Values estimated by a neural network for possibly hypothetical materials.

compound; symmetry; method; cohesive energy of the solid [eV atom⁻¹]
trigonal GeSiAsP; P3m1; ML-r²SCAN+rVV10; 3.99
triclinic Mn₄Sc₃DyN₄; P1; ML-DFT-r2SCAN; 5.26
C12H10Cl4Hg2N4; P-1; ML-r²SCAN+rVV10; 4.53
orthorhombic Ga₈Mg₃Ca₂₁N₄; Cmcm; ML-DFT-r2SCAN; 3.10
hexagonal Nb₄MnTe₈; P6₃/mmc; ML-r²SCAN+rVV10; 4.46
tetragonal SnGa₄Pt₃Ca₂; P4̄m2; ML-DFT-r2SCAN; 4.38
Mg11Cd11Fe8P4; P212121; ML-DFT-r2SCAN; 2.55
monoclinic In₂Tl₃KI₆; C2/m; ML-r²SCAN+rVV10; 2.61
GaBi7In4; P-1; ML-DFT-r2SCAN; 2.35
Fe31TiO32; I4mm; ML-DFT-r2SCAN; 5.13
tetragonal Al₅Ir₂Y; I4/mmm; ML-DFT-r2SCAN; 5.35
triclinic Ni₅Ge; P1̄; ML-DFT-r2SCAN; 4.62